# Output of a DFT surrogate (not simulated directly)

| Formula | Symmetry | Method | Density-of-states mass of conduction electrons [m_0] |
|---|---|---|---|
| CaPdSeO<sub>6</sub> | P-31c | ML-r2SCAN | 10.2 |
| SSe | P1 | ML-r2SCAN+rVV10 | 1.77 |
| Ag₂AlCl₄ | P4₁22 | ML-r2SCAN+U | 0.49 |
| Sr<sub>5</sub>Ho<sub>8</sub>Zn<sub>4</sub>O<sub>21</sub> | I4/m | ML-r2SCAN | 0.84 |
| GdGaFeO4 | C2/m | ML-r2SCAN+U | 0.41 |
| ZnAlSbTe | R3m | ML-r2SCAN+rVV10 | 0.235 |
| Cs4Tl3AsC8O24 | C2 | ML-r2SCAN+U | 2.43 |
| PdO(SrO<sub>4</sub>) | P2<sub>1</sub>2<sub>1</sub>2<sub>1</sub> | ML-r2SCAN+U | 10.4 |
| Sr4ZrTi3O12 | I4mm | ML-r2SCAN | 1.68 |
| CsTl<sub>2</sub>Ca<sub>2</sub>Cl<sub>7</sub> | C2/c | ML-r2SCAN+rVV10 | 1.59 |
| C<sub>14</sub>H<sub>14</sub>Cl<sub>2</sub>O<sub>3</sub> | P-1 | ML-r2SCAN+rVV10 | 8.0 |
| Mg<sub>2</sub>Al<sub>2</sub>Se<sub>4</sub>S | P-3m1 | ML-r2SCAN+rVV10 | 0.40 |
| Zr<sub>9</sub>I<sub>2</sub>Br<sub>23</sub>Cl<sub>5</sub> | P2 | ML-r2SCAN+rVV10 | 6.8 |
| CoY<sub>2</sub>O<sub>4</sub> | P4<sub>2</sub>/mbc | ML-r2SCAN+U | 1.42 |
| Ba<sub>2</sub>TlPu<sub>3</sub>O<sub>12</sub> | C2/m | ML-r2SCAN | 5.0 |
| BaCdTe2 | Imma | ML-r2SCAN+rVV10 | 0.42 |